formula & space group & case & method & result \\
\hline
H2Se4O9 & P1 & neutral Se vacancy, Se-rich & ML-DFT-r2SCAN & formation enthalpy 2.3 eV \\
CuZr$_{2}$Ta & Cmc2$_{1}$ & - & ML-PBEsol + SOC & intrinsic resistivity at 300 K 75 micro-ohm cm \\
PtDySi & Pnma & - & ML-DFT-r2SCAN & intrinsic resistivity at 300 K 35 micro-ohm cm \\
Ga$_{4}$Al$_{4}$Nb$_{3}$ & Fmmm & - & ML-DFT-r2SCAN & predicted band gap 0.0 eV \\